# Output of a DFT surrogate for known or invented materials (not first-principles results)

Task: estimate the ML-r2SCAN result for the orthorhombic NiRhZn(001) surface (space group Cmcm).
Answer: WF 4.7 eV

Task: estimate the ML-r2SCAN result for the orthorhombic C<sub>3</sub>Ir<sub>4</sub>O(110) surface (space group Cmmm).
Answer: WF 5.5 eV

Q: What does ML-r2SCAN give for the orthorhombic Ru<sub>2</sub>Sc<sub>8</sub>Zn(110) surface (space group Imm2)?
A: The WF is 3.3 eV.

Q: What does ML-r2SCAN give for the tetragonal C<sub>4</sub>Th<sub>3</sub>(101) surface (space group P4/mnc)?
A: The WF is 2.7 eV.